Calculated results with some random noise added

At the approximate HSE06 level, the O_i defect as a nearest neighbour of one Ge atom in place of a host Si atom in α-quartz SiO2 shows an energy released by the reaction Ge_Si(0) + O_i(+1) + h⁺ → Ge_Si–O_i(+2) of 0.67 eV.